Neural-network predictions

Task: estimate the ML-r²SCAN result for NbCoGe in I4/mmm.
Answer: formation energy -0.37 eV per atom

Task: estimate the ML-r²SCAN result for La2Ag4GaSn3 in P-4m2.
Answer: formation energy -0.45 eV per atom

Q: What does ML-r²SCAN+rVV10 give for Sc14V2Sb3Te13 in P1?
A: The formation energy is -1.26 eV per atom.

Task: estimate the ML-r²SCAN result for SrB4N5H in Pnma.
Answer: formation energy -1.20 eV per atom

Task: estimate the ML-r²SCAN+rVV10 result for CuAuF3 in Pca21.
Answer: formation energy -1.29 eV per atom

Task: estimate the ML-r²SCAN result for Sr(IO3)2·H2O in P21/c.
Answer: formation energy -1.07 eV per atom

Q: What does ML-PBE0 give for K2CoH4 in P4/mmm?
A: The formation energy is -0.18 eV per atom.

Task: estimate the ML-r²SCAN result for Ba5Ag2Sn5 in C2/m.
Answer: formation energy -0.61 eV per atom

Task: estimate the ML-r²SCAN result for La3Au2O in C2/c.
Answer: formation energy -1.55 eV per atom

Q: What does ML-r²SCAN give for YRu2Zn2C in P4/mmm?
A: The formation energy is -0.33 eV per atom.

Q: What does ML-r²SCAN+rVV10 give for RbLiGeO2 in C2/m?
A: The formation energy is -1.73 eV per atom.

Q: What does ML-r²SCAN give for VGe in P213?
A: The formation energy is -0.25 eV per atom.

Task: estimate the ML-r²SCAN result for Al2TlGe3Ir8Pd5 in P63mc.
Answer: formation energy -0.32 eV per atom

Task: estimate the ML-r²SCAN result for La4As2O4Se5 in P1.
Answer: formation energy -2.34 eV per atom

Task: estimate the ML-r²SCAN+U result for Sr8Co4Fr4O23 in Imm2.
Answer: formation energy -1.80 eV per atom

Task: estimate the ML-r²SCAN result for Zr4Al3Zn21Pd8 in C2/m.
Answer: formation energy -0.44 eV per atom